These calculated values have been blurred a little, so none is exact

Diffusion of the Si(Hf)-V(Hf) complex in polar orthorhombic HfO2 in Pca21 (-4 charge state) was studied in approximate DFT-r2SCAN, where its ΔE_m ([1 0 0] direction) equals 3.46 eV.